Estimates, from a fitted model

# ML-estimated band gap [electron volts]; ML-estimated heat of formation [eV atom⁻¹]; ML-estimated static dielectric constant; ML-estimated bulk modulus [GPa]; ML-estimated Young's modulus [gigapascals]
MnCo1.71Ba0.29O4: 1.2, -1.8, 14.2, 155, 157
NaIn(NO3)4: 4.3, -0.65, 5.2, 20.4, 25.5
BaNaS6Sc3: 2.2, -2.1, 16.5, 61, 85
Cs2Hg3S8Si2: 3.0, -0.8, 11.6, 22.0, 29.8
BiI0.12Br0.88: 0.29, -0.48, 26.6, 19.7, 19.3
Ba3Er2(PSe4)4 (Pbcn): 2.2, -1.1, 11.4, 28.9, 36.9
InAs0.42Sb0.58: 0.11, -0.20, 15.9, 53, 61
TlCrTeS (R-3m): 0.29, -0.55, 24.8, 46.9, 58